Estimates, from a fitted model

Slide 4: Ba2Ta4Cd3O15 at a glance
ML-estimated static dielectric constant: 35.2
Slide 4: CsCa0.98Tm0.02I2.62Br0.38 at a glance
ML-estimated surface electron affinity: 1.46 electron volts
Slide 4: Al0.1C0.9O3Sr at a glance
ML-estimated transverse sound velocity: 2.95 km·s⁻¹
Slide 4: P-62m IrTaCo at a glance
ML-estimated θ_D: 314 K